A fitted model's guesses for materials that may not exist (not calculations):

ML-r2SCAN with hybrid band edges predicts that GaN covered by a-Hf$_{0.7}$P$_{0.3}$O$_{1.56}$N$_{0.39}$ (remark: a learned potential made the glass; this method failed a lab check) has a conduction band offset (Hf$_{0.7}$P$_{0.3}$O$_{1.56}$N$_{0.39}$ relative to GaN) of 2.20 eV.
ML-r2SCAN with hybrid band edges gives amorphous Lu2O3 on monolayer MoSe2 (remark: a learned potential made the glass; this method failed a lab check) a conduction band offset (Lu$_2$O$_3$ relative to MoSe$_2$) of 2.72 eV.
ML-r2SCAN with hybrid band edges predicts that amorphous Ga0.7La0.3O1.5 on 4H-SiC (remark: a learned potential made the glass; this method failed a lab check) has a conduction band offset (Ga$_{0.7}$La$_{0.3}$O$_{1.5}$ relative to 4H-SiC) of -0.32 eV.
ML-r2SCAN with hybrid band edges gives amorphous Al0.9Ge0.1O1.55 on 4H-SiC (remark: a learned potential made the glass; this method failed a lab check) a conduction band offset (Al$_{0.9}$Ge$_{0.1}$O$_{1.55}$ relative to 4H-SiC) of 0.77 eV.
ML-r2SCAN with hybrid band edges predicts that amorphous Y0.9Ta0.1O1.6 on GaN (remark: a learned potential made the glass; this method failed a lab check) has a conduction band offset (Y$_{0.9}$Ta$_{0.1}$O$_{1.6}$ relative to GaN) of 1.49 eV.
ML-r2SCAN with hybrid band edges gives MoS$_2$ monolayer covered by a-Sc$_{0.8}$Nb$_{0.2}$O$_{1.7}$ (remark: a learned potential made the glass; this method failed a lab check) a conduction band offset (Sc$_{0.8}$Nb$_{0.2}$O$_{1.7}$ relative to MoS$_2$) of 2.00 eV.
ML-r2SCAN with hybrid band edges gives amorphous Ga0.8Ta0.2O1.46N0.16 on 4H-SiC (remark: a learned potential made the glass; this method failed a lab check) a conduction band offset (Ga$_{0.8}$Ta$_{0.2}$O$_{1.46}$N$_{0.16}$ relative to 4H-SiC) of -0.36 eV.
ML-r2SCAN with hybrid band edges gives amorphous CaSiO3 on GaP (remark: a learned potential made the glass; this method failed a lab check) a conduction band offset (CaSiO$_3$ relative to GaP) of 2.17 eV.
ML-r2SCAN with hybrid band edges gives Si covered by a-Ga$_{0.9}$Ta$_{0.1}$O$_{1.6}$ (remark: a learned potential made the glass; this method failed a lab check) a conduction band offset (Ga$_{0.9}$Ta$_{0.1}$O$_{1.6}$ relative to Si) of -0.26 eV.
ML-r2SCAN with hybrid band edges predicts that GaN covered by a-Hf$_{0.9}$Si$_{0.1}$O$_2$ (remark: a learned potential made the glass; this method failed a lab check) has a conduction band offset (Hf$_{0.9}$Si$_{0.1}$O$_2$ relative to GaN) of 2.10 eV.
ML-r2SCAN with hybrid band edges predicts that amorphous La0.7Gd0.3O1.5 on InGaAs2 (remark: a learned potential made the glass; this method failed a lab check) has a conduction band offset (La$_{0.7}$Gd$_{0.3}$O$_{1.5}$ relative to InGaAs$_2$) of 2.68 eV.
ML-r2SCAN with hybrid band edges gives GaAs covered by a-Hf$_{0.8}$Ti$_{0.2}$O$_2$ (remark: a learned potential made the glass; this method failed a lab check) a conduction band offset (Hf$_{0.8}$Ti$_{0.2}$O$_2$ relative to GaAs) of 1.52 eV.
ML-r2SCAN with hybrid band edges gives GaN covered by a-Dy$_{0.9}$Ga$_{0.1}$O$_{1.5}$ (remark: a learned potential made the glass; this method failed a lab check; 4f levels left out) a conduction band offset (Dy$_{0.9}$Ga$_{0.1}$O$_{1.5}$ relative to GaN) of 1.21 eV.
ML-r2SCAN with hybrid band edges gives 4H-SiC covered by a-Ge$_{0.8}$Nd$_{0.2}$S$_{1.9}$ (remark: a learned potential made the glass; this method failed a lab check; 4f levels left out) a conduction band offset (Ge$_{0.8}$Nd$_{0.2}$S$_{1.9}$ relative to 4H-SiC) of 0.77 eV.
ML-r2SCAN with hybrid band edges gives amorphous Ta0.8La0.2O1.97N0.22 on Si (remark: a learned potential made the glass; this method failed a lab check) a conduction band offset (Ta$_{0.8}$La$_{0.2}$O$_{1.97}$N$_{0.22}$ relative to Si) of 0.73 eV.
ML-r2SCAN with hybrid band edges gives Si covered by a-Hf$_{0.7}$Ga$_{0.3}$O$_{1.85}$ (remark: a learned potential made the glass; this method failed a lab check) a conduction band offset (Hf$_{0.7}$Ga$_{0.3}$O$_{1.85}$ relative to Si) of 1.18 eV.
ML-r2SCAN with hybrid band edges predicts that amorphous Ti0.6Sc0.4O1.8 on monolayer MoTe2 (remark: a learned potential made the glass; this method failed a lab check) has a conduction band offset (Ti$_{0.6}$Sc$_{0.4}$O$_{1.8}$ relative to MoTe$_2$) of 0.52 eV.
ML-r2SCAN with hybrid band edges gives WSe$_2$ monolayer covered by a-Al$_{0.5}$P$_{0.5}$O$_{1.45}$N$_{0.36}$ (remark: a learned potential made the glass; this method failed a lab check) a conduction band offset (Al$_{0.5}$P$_{0.5}$O$_{1.45}$N$_{0.36}$ relative to WSe$_2$) of 1.84 eV.
ML-r2SCAN with hybrid band edges gives amorphous Zr0.6Al0.4O1.8 on Si (remark: a learned potential made the glass; this method failed a lab check) a conduction band offset (Zr$_{0.6}$Al$_{0.4}$O$_{1.8}$ relative to Si) of 1.31 eV.
ML-r2SCAN with hybrid band edges gives Si covered by a-NbPO$_5$ (remark: a learned potential made the glass; this method failed a lab check) a conduction band offset (NbPO$_5$ relative to Si) of 0.82 eV.
ML-r2SCAN with hybrid band edges predicts that Ge covered by a-BaO (remark: a learned potential made the glass; this method failed a lab check) has a conduction band offset (BaO relative to Ge) of 1.59 eV.
ML-r2SCAN with hybrid band edges gives 4H-SiC covered by a-La$_{0.6}$Ba$_{0.4}$O$_{1.3}$ (remark: a learned potential made the glass; this method failed a lab check) a conduction band offset (La$_{0.6}$Ba$_{0.4}$O$_{1.3}$ relative to 4H-SiC) of -0.27 eV.
ML-r2SCAN with hybrid band edges predicts that amorphous Zr0.6Si0.4O1.71N0.19 on 4H-SiC (remark: a learned potential made the glass; this method failed a lab check) has a conduction band offset (Zr$_{0.6}$Si$_{0.4}$O$_{1.71}$N$_{0.19}$ relative to 4H-SiC) of 0.89 eV.
ML-r2SCAN with hybrid band edges gives GaN covered by a-Sc$_{0.6}$P$_{0.4}$O$_{1.9}$ (remark: a learned potential made the glass; this method failed a lab check) a conduction band offset (Sc$_{0.6}$P$_{0.4}$O$_{1.9}$ relative to GaN) of 3.14 eV.
ML-r2SCAN with hybrid band edges predicts that amorphous Sr0.7Zr0.3O1.3 on monolayer WSe2 (remark: a learned potential made the glass; this method failed a lab check) has a conduction band offset (Sr$_{0.7}$Zr$_{0.3}$O$_{1.3}$ relative to WSe$_2$) of 2.83 eV.
ML-r2SCAN with hybrid band edges gives amorphous Zn0.6Ba0.4O1 on GaP (remark: a learned potential made the glass; this method failed a lab check) a conduction band offset (Zn$_{0.6}$Ba$_{0.4}$O$_1$ relative to GaP) of 0.10 eV.
ML-r2SCAN with hybrid band edges gives amorphous Hf0.8Y0.2O1.16N0.5 on Ge (remark: a learned potential made the glass; this method failed a lab check) a conduction band offset (Hf$_{0.8}$Y$_{0.2}$O$_{1.16}$N$_{0.5}$ relative to Ge) of 2.02 eV.
ML-r2SCAN with hybrid band edges gives WSe$_2$ monolayer covered by a-Ta$_{0.5}$Ti$_{0.5}$O$_{1.64}$N$_{0.41}$ (remark: a learned potential made the glass; this method failed a lab check) a conduction band offset (Ta$_{0.5}$Ti$_{0.5}$O$_{1.64}$N$_{0.41}$ relative to WSe$_2$) of -0.22 eV.
ML-r2SCAN with hybrid band edges predicts that amorphous Ga2Sn2O7 on GaN (remark: a learned potential made the glass; this method failed a lab check) has a conduction band offset (Ga$_2$Sn$_2$O$_7$ relative to GaN) of -0.77 eV.
ML-r2SCAN with hybrid band edges gives amorphous Ta0.6Ge0.4O2.3 on 4H-SiC (remark: a learned potential made the glass; this method failed a lab check) a conduction band offset (Ta$_{0.6}$Ge$_{0.4}$O$_{2.3}$ relative to 4H-SiC) of 0.67 eV.
ML-r2SCAN with hybrid band edges gives WS$_2$ monolayer covered by a-Nb$_{0.9}$Zr$_{0.1}$O$_{2.45}$ (remark: a learned potential made the glass; this method failed a lab check) a conduction band offset (Nb$_{0.9}$Zr$_{0.1}$O$_{2.45}$ relative to WS$_2$) of -0.01 eV.
ML-r2SCAN with hybrid band edges predicts that GaN covered by a-Sn$_{0.9}$La$_{0.1}$O$_{1.95}$ (remark: a learned potential made the glass; this method failed a lab check) has a conduction band offset (Sn$_{0.9}$La$_{0.1}$O$_{1.95}$ relative to GaN) of -0.99 eV.